Machine-learning estimates, not calculations

wurtzite BeO in P6<sub>3</sub>mc, no. 186, Ga diffusing interstitially, 3+ charge state by surrogate r2SCAN => migration barrier 1.44 eV
4H-SiC in P6<sub>3</sub>mc, no. 186, V<sub>C</sub>-mediated Mo<sub>C</sub> diffusion, 1+ charge state by estimated r2SCAN => migration barrier 4.95 eV